Rough figures, taken from calculations and perturbed at random.

Approximate r2SCAN+rVV10 puts the work of separation W_sep for tetragonal Sr2Nb5O9(001) on an orthorhombic In4Se3(010) substrate (remark: this method failed a lab check: work of separation) at about 0.59 J/m2.
Note on the Ge/Si0.25Ge0.75(001) heterojunction with an interfacial Ge or Si atom replaced by S (at a coverage of 1.59 × 10¹⁴ atoms cm⁻²) (remark: the alloy is an ordered stand-in): interfacial segregation energy relative to bulk Si0.25Ge0.75 with approximate DFT (r2SCAN) is about 0.03 eV.
For anti-Ruddlesden-Popper Ca4P2O(001)/cubic Lu2O3(100), the approximate r2SCAN+rVV10 with HSE06 band edges valence band offset (Ca4P2O relative to Lu2O3) is 3.2 eV.
Approximate PBE0 | N on O's site next to S on O's site in monoclinic HfO2 (P21/c) (remark: N_O–S_O(+5) may not be converged; the host may rearrange around N_O–S_O(+3); a level of N_O–S_O may be missing) | (5+/3+) level relative to the valence band maximum | 1.9 eV
Approximate r2SCAN+rVV10 with HSE06 band edges predicts the conduction band offset (MnF2 relative to BaTe) for tetragonal MnF2(100)/cubic BaTe(100) to be 1.10 eV.
Modelling a NiSi2(110) contact to HfS2 monolayer (remark: this method failed a lab check: a barrier's change between two contacts, against spectra) with approximate r2SCAN+rVV10 with HSE06 band edges, one finds that the E_F − E_v at the interface is about 1.22 eV.
The value we adopt for the approximate DFT (r2SCAN) lowest total energy found for defects 4.54 Å apart minus that of the nearest pair in the -2 charge state of the O-vacancy pair (O_N–v_Ga) in gallium nitride (GaN) is about 1.24 eV.
For the Ca-F pair (Ca_Hf–F_O) in monoclinic HfO2 (remark: the host may rearrange around Ca_Hf–F_O(+1)), the approximate hybrid DFT (HSE06) metastable (+/0) level relative to the valence band maximum is 1.3 eV.
For the (0/-) level's depth below the conduction band minimum for the As-C pair (As_N–C_N) in gallium nitride (GaN), the approximate hybrid DFT (HSE06) value is 1.2 eV.
Our approximate hybrid DFT (HSE06) estimate of the interfacial segregation energy relative to bulk GaN for the AlN/GaN(0001) heterostructure with an interfacial N atom replaced by O (at a coverage of 2.85 × 10¹⁴ atoms cm⁻²) is 0.1 eV.
Approximate hybrid DFT (HSE06) puts the E_b for neutral pair from neutral constituents (> 0 is attractive) for the Al-Zr pair (Al_Ga–Zr_Ga) in monoclinic Ga2O3 at -0.70 eV.
Entry for the Al-C pair (Al_Hf–C_O) in hafnium zirconium oxide (HfZrO4) (No. 7, long-range-ordered alloy) (remark: the host may rearrange around Al_Hf–C_O(+5); Al_Hf–C_O(+5) may not be converged): approximate hybrid DFT (HSE06) metastable (5+/4+) level's depth below the conduction band minimum = about 2.73 eV.
Method: approximate hybrid DFT (HSE06); property: migration barrier in all three dimensions; structure: the Sn–vacancy pair moving on the Ge sublattice in Ge (-1 charge state, unpaired electrons: 1) (remark: At the lowest form or the saddle a carrier is only weakly bound, and spreads over much of the supercell; The program warned of excitonic_instability at the lowest form or on the highest hop, so an electronic state may not be the lowest); value: 1.2 eV.
For the migration barrier in all three dimensions of Sb diffusing interstitially in aluminum oxide (Al2O3) (No. 167, corundum, -1 charge state) (remark: In r2SCAN a form with the displaced host atom further from the guest, or the host further rearranged, lies up to 0.2 eV below the lowest compact form), approximate hybrid DFT (HSE06) yields 1.00 eV.
